Machine-learning estimates, not calculations

surrogate r²SCAN+rVV10 gives R-3c GaF3(10-14) on I-42d CuInTe2(110) a work of interfacial separation of 0.6 J/m².